Estimates, from a fitted model

Columns: ML-estimated bandgap [electronvolts]; ML-estimated atomic volume [Å³]; ML-estimated highest Γ-point phonon frequency [THz]; ML-estimated formation enthalpy [eV atom⁻¹]; ML-estimated zero-frequency dielectric constant
Nd2ZrSe5 0.95 23.7 7.1 -1.93 27
KCu0.1Rb0.9Te 2.46 43.2 4.4 -1.12 7.0
BaCa6N8 0.92 17.24 32 -0.81 14
Ge0.98Cu0.02S2 2.91 24.4 13 -0.44 8
ZnInGaAs2O9 3.93 12.60 29 -1.77 9
Sb2O2.3Te0.7 1.50 19.61 16 -1.13 52
Li0.9Na0.1H6C4O6Cl 4.79 10.35 94 -0.89 4.3
TlCeS1.9O0.1 1.82 27.2 9.5 -1.72 22